Learned estimates of DFT results for known or invented materials (not calculations):

Calculations on the (110) surface of silica (SiO2) in Pca2_1 (from the bulk band edges) with ML-DFT-HSE06 yield an ionization potential of 10.49 eV.
With ML-DFT-HSE06, we obtain for the (001) surface of In2WO6 in P42/mnm (from the bulk band edges) an ionization potential of 6.40 eV.
Calculations on the Sr2BeB4S9 (021) surface in P2_1 (from the bulk band edges) with ML-DFT-r2SCAN yield an ionization potential of 6.23 eV.
With ML-r²SCAN+rVV10, we obtain for the CaBeSi2S6 (221) surface in P4/nbm (from the bulk band edges) an ionization potential of 6.67 eV.
With ML-DFT-HSE06, we obtain for the (10-14) surface of LaOF in R-3m (from the bulk band edges) an ionization potential of 6.71 eV.
Calculations on the Na4Nb2Al3MoO13 (110) surface in P4/mnc (from the bulk band edges) with ML-DFT-HSE06 yield an ionization potential of 4.20 eV.
Calculations on the (011) surface of Sr3Ga4O9 in P-1 (from the bulk band edges) with ML-DFT-HSE06 yield an ionization potential of 6.95 eV.
With ML-DFT-HSE06, we obtain for the MgCd4Te5 (1110) surface in I-4m2 (from the bulk band edges) an ionization potential of 5.85 eV.
With ML-DFT-HSE06, we obtain for the CuInIr4Se8 (100) surface in P-42m (from the bulk band edges) an ionization potential of 5.42 eV.
Calculations on the Ba3MnRu2O9 (11-23) surface in P6_3/mmc (from the bulk band edges) with ML-DFT-r2SCAN yield an ionization potential of 4.07 eV.
With ML-DFT-HSE06, we obtain for the Sr23CaSn4O32 (011) surface in P-1 (from the bulk band edges) an ionization potential of 4.74 eV.
With ML-DFT-HSE06, we obtain for the C7H12Li2O11Mo (1-10) surface in P-1 (from the bulk band edges) an ionization potential of 6.70 eV.
Calculations on the (11-2) surface of Ra2Cd(BiSe3)2 in C2/m (from the bulk band edges) with ML-DFT-HSE06 yield an ionization potential of 4.99 eV.
Calculations on the Li2ZnSe2 (11-20) surface in P3m1 (from the bulk band edges) with ML-DFT-r2SCAN yield an ionization potential of 5.38 eV.
Calculations on the AlTaWO7 (01-12) surface in R32 (from the bulk band edges) with ML-r²SCAN+rVV10 yield an ionization potential of 8.90 eV.
Calculations on the GdSc3N4 (10-1) surface in P2/c (from the bulk band edges) with ML-DFT-HSE06 yield an ionization potential of 3.84 eV.